# ML estimates (not first-principles results)

Crystal & Symmetry & System & Functional & Remark & Result \\
\hline
rhombohedral SnPdTe & R3, #146 & (11$\bar{2}$0) facet & ML-r2SCAN & - & E$_{vac}$ − E$_{F}$ 4.74 eV \\
KCuPuS3 & Cmcm & - & ML-r2SCAN+rVV10 & - & hole mass 2.19 m₀ \\
amorphous As$_{16}$S$_{35}$Se$_{17}$Te$_{32}$ & - & - & ML-r2SCAN with HSE06's shift & a learned potential made the glass; this method failed a lab check & predicted optical band gap (Tauc) 0.96 eV \\
tetragonal Pd$_{5}$TiSc$_{4}$ & P4/mmm, #123 & - & ML-r2SCAN & - & unscreened plasma frequency 5.09 eV \\
Zn0.8125Cd0.1875S0.625Se0.375/Hg0.125Zn0.625Cd0.25S0.1875Te0.8125 on Al0.5Ga0.5As0.75Sb0.25(001) & - & - & ML-HSE06 + spin-orbit coupling & this method failed a lab check & ΔE$_{c}$ (Hg$_{0.125}$Zn$_{0.625}$Cd$_{0.25}$S$_{0.1875}$Te$_{0.8125}$ relative to Zn$_{0.8125}$Cd$_{0.1875}$S$_{0.625}$Se$_{0.375}$) 0.11 eV \\
YPdSb & F-43m & interstitial H & ML-HSE06 & further charges may be stable & acceptor level (−/0) above E$_{v}$ 0.07 eV \\
RhAs2 & P21/c & Si on As's site & ML-HSE06 & further charges may be stable & acceptor level (−/0) above E$_{v}$ 0.00 eV \\
trigonal Co$_{3}$Nb$_{4}$La$_{4}$N$_{3}$ & P$\bar{3}$m1, #164 & - & ML-r2SCAN & - & unscreened plasma frequency 2.20 eV \\